Machine-learning estimates, not calculations

{"compound": "antiferrodistortive SrTiO3", "system": "first-neighbour pair formed by As on the Sr sublattice and Hf on the Sr sublattice", "method": "ML-estimated HSE06", "remark": "shallow levels aren't counted", "E(+3/+1) − E_VBM [eV]": 2.72}
{"compound": "4H-SiC", "system": "Sn_Si-C_i pair", "method": "surrogate HSE06", "remark": "shallow levels aren't counted", "(+1/0) level measured from the valence band maximum [eV]": 1.65}
{"compound": "hexagonal La2O3", "space_group": "P-3m1", "system": "extra Cu atom between lattice sites next to the C_La substitutional defect", "method": "surrogate HSE06", "remark": "shallow levels aren't counted", "transition level above valence band (+3/+2) [eV]": 1.9}
{"compound": "HfZrO4", "space_group": "Pc", "system": "substitutional Al on the Hf sublattice paired with substitutional Fe on the Zr sublattice, an ordered alloy", "method": "ML-estimated HSE06", "remark": "shallow levels aren't counted", "ε(-3/-4) − E_V [eV]": 5.35}